Estimated by a model fitted to DFT

ML-predicted r2SCAN+rVV10 run on Pnma NiGe(011) on R-3m PtTe(0001) finished: ideal work of separation (W_sep) = 0.92 J/m²
ML-predicted r2SCAN+rVV10 run on I41/amd Sn(101) on Fm-3m CaF2(111) (remark: this method failed a lab check: work of separation) finished: ideal work of separation (W_sep) = 0.27 J/m²
ML-predicted r2SCAN+rVV10 run on Pnma Sr2Sn(001) on P4/nmm LaCuOSe(100) finished: ideal work of separation (W_sep) = 1.27 J/m²
ML-predicted r2SCAN+rVV10 run on Pm-3n Mo3Ge(100) on Fm-3m Ni(100) finished: ideal work of separation (W_sep) = 4.87 J/m²
ML-predicted r2SCAN+rVV10 run on I4/mmm VNi3(001) on R-3m BaTiF6(01-12) (remark: this method failed a lab check: work of separation) finished: ideal work of separation (W_sep) = 1.05 J/m²
ML-predicted r2SCAN+rVV10 run on In (110)/NbRu (110) interface finished: ideal work of separation (W_sep) = 2.8 J/m²
ML-predicted r2SCAN+rVV10 run on Pb2OClF (010)/FeP2 (101) interface finished: ideal work of separation (W_sep) = 0.7 J/m²
ML-predicted r2SCAN+rVV10 run on Ru (0001)/Ca5P3O12F (10-11) interface (remark: this method failed a lab check: work of separation) finished: ideal work of separation (W_sep) = 0.82 J/m²
ML-predicted r2SCAN+rVV10 run on P63/mmc La(0001) on P4/mmm MnGa(001) finished: ideal work of separation (W_sep) = 2.64 J/m²
ML-predicted r2SCAN+rVV10 run on Pm-3m ThRh3(111) on Fd-3m ZnCr2O4(111) (remark: this method failed a lab check: work of separation) finished: ideal work of separation (W_sep) = 2.68 J/m²
ML-predicted r2SCAN+rVV10 run on K (110)/Ca2Ta2O7 (110) interface (remark: this method failed a lab check: work of separation) finished: ideal work of separation (W_sep) = 0.67 J/m²
ML-predicted r2SCAN+rVV10 run on ZrTe5 (010)/Mo (110) interface finished: ideal work of separation (W_sep) = 1.84 J/m²